rhombohedral CuPdTe3 (space group R-3m)
functional: ML-r2SCAN+rVV10
heat of formation: -0.18 eV/atom

(10-14) rhombohedral La4Ni3Sn4 surface (space group R3)
functional: ML-DFT-r2SCAN
WF: 3.31 eV

trigonal Li3InP2 (space group P-3m1)
functional: ML-DFT-r2SCAN
clamped-ion dielectric permittivity ε(∞): 9.1

SiGe(110)–Pt5Ga3 interface
functional: ML-DFT-r2SCAN
γ_int: -0.14 J/m²

La2CeYTi2O10 (space group Pm), (001) surface
functional: an ML model of the study of adsorption in HSE06 (starting from r2SCAN's structures)
H adsorption energy (HSE06): -0.21 eV

amorphous 56La2O3–32Ta2O5–12Al2O3 (mol%)
functional: an ML model of a learned potential
density ρ: 6.09 g/cm^3

amorphous 37Ta2O5–38.4HfO2–24.7SiO2 (mol%)
functional: ML-r2SCAN+rVV10
remark: a learned potential made the glass
density ρ: 7.01 g/cm^3

orthorhombic Y2NiSbO7 (space group Imma)
functional: ML-r2SCAN+U
hole effective mass m_p*: 1.60 m_0

iron(110)–1L phosphorene interface
functional: ML-r2SCAN+rVV10 with HSE06 band edges
remark: this method failed a lab check
electron Schottky barrier: 0.60 eV

Ba3ScAl6Ag2 (space group P-6)
functional: ML-DFT-r2SCAN
heat of formation: -0.28 eV/atom

C6H18Cl4P2W (space group P21/c)
functional: ML-r2SCAN+rVV10
heat of formation: -0.36 eV/atom

tantalum disulfide–1L phosphorene interface
functional: ML-r2SCAN+rVV10 with HSE06 band edges
remark: this method failed a lab check
electron Schottky barrier: 1.36 eV